Estimates for ideal, clean interfaces

At the ML-predicted r2SCAN+rVV10 level, the Ba2BiSbO6 (01-12)/CuAlTe2 (001) interface shows a W_sep of 0.85 J m⁻².
According to ML-predicted r2SCAN+rVV10, the Mo3B2 (201)/bcc W (110) interface has a W_sep of 5.37 J m⁻².
According to ML-predicted r2SCAN+rVV10, the Ni3Sn4 (001)/Ni2Si (001) interface has a W_sep of 2.61 J m⁻².
At the ML-predicted r2SCAN+rVV10 level, Pmmn TaNi3(010) on Fm-3m Cu(110) shows a W_sep of 4.16 J m⁻².
According to ML-predicted r2SCAN+rVV10, the Zr3O (10-11)/tetragonal MoO2 (001) interface has a W_sep of 3.67 J m⁻².
At the ML-predicted r2SCAN+rVV10 level, Pm-3m LaMg(110) on C2/m Ni3Sn4(20-1) shows a W_sep of 2.34 J m⁻².
At the ML-predicted r2SCAN+rVV10 level, the PdGa (110)/HfSe2 (0001) interface (remark: this method failed a lab check: work of separation) shows a W_sep of 0.69 J m⁻².
At the ML-predicted r2SCAN+rVV10 level, the Ti3O (10-11)/YNi2 (100) interface shows a W_sep of 3.67 J m⁻².